Estimates from a network trained on simulations for real and hypothetical materials:

When amorphous Sr27Ti26Si26Zr21 oxide is calculated with ML-r²SCAN with HSE06's shift (remark: a learned potential made the glass; this method failed a lab check), the estimated Tauc gap is 4.61 eV.

We ran ML-r²SCAN+rVV10 on MAX-phase Ti2GaN(0001)/orthorhombic Pd7Se4(100) (remark: this method failed a lab check) and found that its work of separation W_sep is 4.42 J/m^2.

When GaSb/In0.375Al0.625Sb on GaSb(001) is calculated with ML-HSE06+SOC (remark: this method failed a lab check), the barrier height for holes going from GaSb to In0.375Al0.625Sb is 0.15 eV.

We ran ML-r²SCAN on Ca6Cu22In in Fm-3m and found that its E_f is -0.08 eV/atom.

We ran ML-r²SCAN and HSE06 on SbLuO4 in I4_1/a and found that its static relative permittivity is 16.1.

We ran ML-r²SCAN on TaScCa2O6 in C222_1 and found that its estimated bandgap is 4.21 eV.

When Pt3Sn(111) on Y-ended YB2(11−21) (aluminium diboride structure) is calculated with ML-r²SCAN+rVV10 (remark: this method failed a lab check), the work of separation W_sep is 3.28 J/m^2.

We ran ML-r²SCAN on VNi2 on AlN(0001) and found that its specific interfacial energy is 2.64 J/m^2.

We ran ML-r²SCAN with HSE06 band edges on RhPb on diamond(001) (remark: this method failed a lab check) and found that its electron Schottky barrier is 4.41 eV.

When a dilute W impurity in Zr in P6_3/mmc is calculated with ML-r²SCAN, the solution energy E_sol (elemental solute reference) is 1.41 eV.

When Th2InBiN4 in Cccm is calculated with ML-r²SCAN, the E_f is -1.02 eV/atom.

We ran ML-r²SCAN+rVV10 with HSE06 band edges on Pd(111) on a rock salt-type CaO(110) substrate and found that its electron Schottky barrier is 2.76 eV.

We ran ML-HSE06+D3 on ZnZrTe3 in Cmc21 and found that its E_f is -0.79 eV/atom.

When the SiGe (Ge content 71.875%)/SiGe (Ge content 34.375%) heterojunction, pseudomorphic on Si0.75Ge0.25(110) is calculated with ML-HSE06+SOC (remark: this method failed a lab check), the barrier height for holes going from Si0.28125Ge0.71875 to Si0.65625Ge0.34375 is 0.40 eV.

When an orthorhombic NiGe(101) contact to spinel MgSc2S4(110) is calculated with ML-r²SCAN+rVV10 with HSE06 band edges (remark: this method failed a lab check), the electron Schottky barrier is 0.51 eV.

When the β-Ga2O3/β-AlGaO3 heterojunction, pseudomorphic on β-AlGaSe3(010) is calculated with an ML model of a dielectric-dependent hybrid+SOC (remark: this method failed a lab check), the barrier height for holes going from β-Ga2O3 to β-AlGaO3 is 0.03 eV.